Estimates for ideal, clean interfaces

When hexagonal Zr (0001)/stannite-type Cu₂CdGeTe₄ (103) is calculated with ML-estimated r2SCAN+rVV10 (remark: this method failed a lab check: work of separation), the interfacial work of separation is 2.64 J m⁻².